Estimates for ideal, clean interfaces

estimated r2SCAN+rVV10 run on P4/mmm FeNi(100)/Cmcm CaTi2O4(021) interface finished: work of separation = 3.22 J/m²
estimated r2SCAN+rVV10 run on Im-3m Nb(110)/P4/mbm V3B2(100) interface finished: work of separation = 5.41 J/m²
estimated r2SCAN+rVV10 run on Pm-3m SrHg(110) on F-43m ScPtSb(110) (remark: this method failed a lab check: work of separation) finished: work of separation = 1.6 J/m²
estimated r2SCAN+rVV10 run on I4/mmm Sr2TiO4(001)/F-43m AlSb(100) interface finished: work of separation = 1.12 J/m²
estimated r2SCAN+rVV10 run on R-3m PtCoO2(0001) on Cmcm HfGe2(021) finished: work of separation = 4.83 J/m²
estimated r2SCAN+rVV10 run on P63/mmc MnBi(10-10)/I-42d CuInSe2(101) interface (remark: this method failed a lab check: work of separation) finished: work of separation = 0.91 J/m²
estimated r2SCAN+rVV10 run on Ag(001) on LaB6(111) (calcium hexaboride structure) (remark: this method has passed no lab check, and failed one on pairs that react) finished: work of separation = 1.37 J/m²
estimated r2SCAN+rVV10 run on P4/mbm Hf3Ge2(111)/P4/mbm Nb3B2(100) interface finished: work of separation = 3.87 J/m²